# ML estimates for possibly hypothetical materials

Formula & Space group & Method & Predicted electronic band gap [eV] \\
\hline
Sc$_{3}$AsSe$_{3}$ & R3c & ML-evGW0 & 1.18 \\